Estimated by a model fitted to DFT

baddeleyite-type HfO2, As atom occupying an O site next to Sn replacing a Hf atom
functional: ML-HSE06
binding energy for As_O(-1) + Sn_Hf(0) → As_O–Sn_Hf(-1): 0.73 eV

silicon, Ag_Si substitutional defect and Ag occupying one Si site side by side
functional: surrogate HSE06
remark: shallow levels aren't counted
+1/0 charge-state transition energy above the VBM: 0.08 eV

4H-SiC, Cl on C's site next to I on Si's site
functional: ML-estimated HSE06
remark: shallow levels aren't counted
E(+2/+1) − E_VBM: 1.58 eV

θ-Al2O3, single W atom replacing Al and a single Se atom replacing O side by side
functional: ML-HSE06
remark: shallow levels aren't counted
transition level above valence band (+1/0): 4.38 eV